# Surrogate-model predictions for possibly hypothetical materials (not simulated directly)

| crystal | space group | functional | heat of formation [eV per atom] |
|---|---|---|---|
| orthorhombic Pb₂SbGeS₄ | Imma, #74 | ML-r2SCAN+rVV10 | -0.3 |
| NbV2P2O12 | P2/c | ML-r2SCAN meta-GGA | -2.5 |
| tetragonal MnLiSeF₂ | P4/mmm, #123 | ML-r2SCAN meta-GGA | -2.2 |
| hexagonal Fe₄TlSc₂Cl₇ | P6₃, #173 | ML-r2SCAN meta-GGA | -1.3 |
| hexagonal AlTa₂Hf₄Si₅ | P-62m, #189 | ML-r2SCAN meta-GGA | -0.7 |
| orthorhombic NbMgKS₆ | Pnma, #62 | ML-HSE06 hybrid DFT | -1.0 |
| orthorhombic InSr₂N₂ | Cmce, #64 | ML-r2SCAN meta-GGA | -0.6 |
| tetragonal Rh₂Sn₂TiZr | P-4m2, #115 | ML-r2SCAN meta-GGA | -0.8 |
| hexagonal IrCuPt | P-6m2, #187 | ML-r2SCAN meta-GGA | 0.0 |
| orthorhombic Zn₃Tm₂CsSe₅ | Cmcm, #63 | ML-r2SCAN meta-GGA | -1.3 |
| tetragonal ScH₂FeSe₄ | I-4, #82 | ML-HSE06+D3 | -0.6 |
| orthorhombic Cr₂BaTe₄ | Pnma, #62 | ML-r2SCAN+rVV10 | -0.9 |
| triclinic Na₂Cu₂Ge₄O₁₁·2H₂O | P-1, #2 | ML-r2SCAN+U | -1.6 |
| triclinic C₁₃H₁₁N₃OS | P-1, #2 | ML-r2SCAN+rVV10 | 0.0 |
| trigonal Nb₁₀Zr₇ | P-31m, #162 | ML-r2SCAN meta-GGA | 0.1 |
| LaY2Sn6Au | P-6 | ML-r2SCAN meta-GGA | -0.6 |
| monoclinic Pb₂Zn₇Br₁₅Cl₃ | C2/m, #12 | ML-r2SCAN+rVV10 | -1.1 |
| triclinic BiHg₃Cu₄O₄F₈ | P-1, #2 | ML-r2SCAN meta-GGA | -1.4 |
| orthorhombic Rb₂Se | Pnma, #62 | ML-r2SCAN meta-GGA | -1.3 |
| monoclinic TaAu₂F₃ | P2₁/m, #11 | ML-r2SCAN meta-GGA | -2.0 |
| Cs16Rb8Sn3N12 | P-1 | ML-r2SCAN+rVV10 | -0.1 |
| triclinic C₁₁H₁₈LaI₂N₄O₃ | P-1, #2 | ML-r2SCAN+rVV10 | -0.4 |
| YNiGa | Pnma | ML-r2SCAN meta-GGA | -0.7 |
| hexagonal AlZnNi₃Ca | P-62m, #189 | ML-r2SCAN meta-GGA | -0.3 |